# Approximate values from a learned model for possibly hypothetical materials

When Im-3m Mo(100) on Fm-3m SrS(100) is calculated with ML-r2SCAN+rVV10 (remark: this method failed a lab check), the work of separation is 1.20 J m⁻². We ran ML-r2SCAN+rVV10 on P-3m1 Cs2PtC2(11-20) grown on P4_2/mnm IrO2(101) (remark: this method failed a lab check) and found that its work of separation is 1.26 J m⁻². When the Al_P defect in Sr3Al2P4 [C2/c] is calculated with ML-HSE (remark: further charges may be stable), the acceptor level (0/1-) above Ev is 1.08 eV. We ran ML-BEEF-vdW, on RPBE's structures on Co5Pt3B(201) [Cmcm] and found that its BEEF-vdW hydrogen adsorption energy E_ads is -0.41 eV. We ran ML-r2SCAN+rVV10 on Nb2MoO6 [C2] and found that its incompressibility is 194 GPa. When Ti3Nb2C4 [C2/m] is calculated with ML-r²SCAN, the E_f is -0.85 eV per atom. When Y0.52Si0.35Sc0.09Al0.04Ox glass is calculated with ML-r²SCAN (remark: a learned potential made the glass), the E_form is -3.47 eV per atom. When ZnSO4 [Cmcm] is calculated with ML-HSE, the clamped-ion dielectric permittivity ε(∞) is 2.82.